Machine-learning estimates, not calculations

formula  method  remark  work of separation [J/m²]
cubic RuAl (110) on top of fluorite-type DyH2 (111)  estimated r2SCAN+rVV10  -  2.55
cubic SrF2 (111) on top of rhombohedral KPrS2 (0001)  estimated r2SCAN+rVV10  -  0.32
orthorhombic ScGe (001) on top of D0a Cu3Al (100)  estimated r2SCAN+rVV10  -  2.13
Ce (111) deposited on LaGaO3 (120) (orthorhombic perovskite structure)  estimated r2SCAN+rVV10  this method failed a lab check: a work of adhesion's change between two substrates  2.47
cubic MgAg (100) on top of cubic LuPd (100)  estimated r2SCAN+rVV10  -  3.14
orthorhombic PtGe2 (010) on top of tetragonal Mo2N (100)  estimated r2SCAN+rVV10  -  2.51
tetragonal FePt (001) on top of orthorhombic SnS (100)  estimated r2SCAN+rVV10  this method failed a lab check: work of separation  2.38
tetragonal CoGa3 (111) on top of cubic CuI (111)B  estimated r2SCAN+rVV10  this method failed a lab check: work of separation  0.69
P4/mmm CuAu(101) on R-3c ZnCO3(10-14)  estimated r2SCAN+rVV10  this method failed a lab check: work of separation  0.76
hexagonal Mg (10-10) on top of orthorhombic AlInN2 (010) [wurtzite (10-10)]  estimated r2SCAN+rVV10  this method failed a lab check: work of separation  2.48
B3 BeTe (110) on top of cubic perovskite RbGeI3 (110)  estimated r2SCAN+rVV10  -  0.23
Pbam Y4C5(110) on P21/c ZrO2(111)  estimated r2SCAN+rVV10  this method failed a lab check: work of separation  1.66
Ti (0001) deposited on Nb-terminated NbB2 (0001) (aluminium diboride structure)  estimated r2SCAN+rVV10  this method has passed no lab check, and failed one on pairs that react  4.87
orthorhombic Pd3S (001) on top of t-ZrO2 (001)  estimated r2SCAN+rVV10  this method failed a lab check: work of separation  1.18
Fm-3m Co(110) on P63/mmc Ti(10-10)  estimated r2SCAN+rVV10  -  5.39
ζ-Fe2N-type W2C (101) on top of trigonal Te (10-10)  estimated r2SCAN+rVV10  this method failed a lab check: work of separation  3.04
Ba (110) deposited on ZnTiO3 (10−14) (ilmenite structure)  estimated r2SCAN+rVV10  this method failed a lab check: a work of adhesion's change between two substrates  1.55
tetragonal Ta2Ni (211) on top of cubic CuI (110)  estimated r2SCAN+rVV10  this method failed a lab check: work of separation  1.88
Cmcm NiB(111) on I-42d CuBSe2(101)  estimated r2SCAN+rVV10  this method failed a lab check: work of separation  1.3
cubic Co2MnGa (100) on top of tetragonal BaNb4O6 (001)  estimated r2SCAN+rVV10  -  2.73
CrSi2-type TaGe2 (10-11) on top of rhombohedral NaInS2 (10-14)  estimated r2SCAN+rVV10  this method failed a lab check: work of separation  0.82
cubic Laves phase YRh2 (111) on top of cubic ScPt (111)  estimated r2SCAN+rVV10  -  3.3
cubic ScB12 (110) on top of orthorhombic BaPd (111)  estimated r2SCAN+rVV10  -  2.37
Rh (001) deposited on TiC (110) (rock salt structure)  estimated r2SCAN+rVV10  this method has passed no lab check, and failed one on pairs that react  5.37
cubic Nb3Sn (100) on top of monoclinic HfS3 (001)  estimated r2SCAN+rVV10  this method failed a lab check: work of separation  2.34
rhombohedral BaSnF6 (11-20) on top of orthorhombic inverse perovskite Sr3SiO (100)  estimated r2SCAN+rVV10  -  0.88
tetragonal NbPd3 (001) on top of tetragonal TiAl3 (112)  estimated r2SCAN+rVV10  -  4.04
face-centered cubic Pd (100) on top of cubic TiW (100) [bcc (100)]  estimated r2SCAN+rVV10  -  5.22
cubic TmAu (100) on top of cubic TaN (100)  estimated r2SCAN+rVV10  -  2.56
hexagonal SrPd5 (0001) on top of CsCl-type HoRh (111)  estimated r2SCAN+rVV10  -  3.67
Re (0001) deposited on NbO (110) (niobium monoxide structure)  estimated r2SCAN+rVV10  this method has passed no lab check, and failed one on pairs that react  3.58
orthorhombic CrB (111) on top of cubic CaS (100)  estimated r2SCAN+rVV10  this method failed a lab check: work of separation  0.98